Estimates for ideal, clean interfaces

According to surrogate r²SCAN+rVV10, NdCd (100) grown on Co2FeAl (110) has a work of separation (WoS) of 3.1 J/m².
According to surrogate r²SCAN+rVV10, hexagonal YSi2 (11-20) grown on Ta5Ge3 (110) has a work of separation (WoS) of 3.1 J/m².
According to surrogate r²SCAN+rVV10, GaP (110) grown on ScNiBi (110) has a work of separation (WoS) of 1.4 J/m².
According to surrogate r²SCAN+rVV10, the AgMg (110)–Pd-terminated PdCoO2 (0001) interface (remark: this method has passed no lab check, and failed one on pairs that react) has an interfacial cleavage energy of 3.8 J/m².
At the surrogate r²SCAN+rVV10 level, Ag2O (110) grown on BaO (100) shows a work of separation (WoS) of 1.3 J/m².
According to surrogate r²SCAN+rVV10, hexagonal La (0001) grown on Re (0001) has a work of separation (WoS) of 3.3 J/m².
According to surrogate r²SCAN+rVV10, W2B (001) grown on YNi2 (100) has a work of separation (WoS) of 4.6 J/m².
At the surrogate r²SCAN+rVV10 level, Im-3m Li(110) on Pnma SrZrO3(001) (remark: this method failed a lab check: work of separation) shows a work of separation (WoS) of 1.2 J/m².
According to surrogate r²SCAN+rVV10, Pd3Te2 (010) grown on Au (110) has a work of separation (WoS) of 2 J/m².
According to surrogate r²SCAN+rVV10, Cu (111) grown on PdS (001) (remark: this method failed a lab check: work of separation) has a work of separation (WoS) of 2.1 J/m².
At the surrogate r²SCAN+rVV10 level, body-centered cubic W (110) grown on cubic CuI (110) (remark: this method failed a lab check: work of separation) shows a work of separation (WoS) of 1.5 J/m².
According to surrogate r²SCAN+rVV10, TbMg (110) grown on CrB4 (100) has a work of separation (WoS) of 3.9 J/m².